Learned estimates of DFT results for possibly hypothetical materials (not calculations):

Within ML-DFT (r2SCAN), Cl in the Mo matrix (T = 600 K) is found to have a free energy change per solute atom on segregation from the bulk to grain boundaries of -2.25 eV.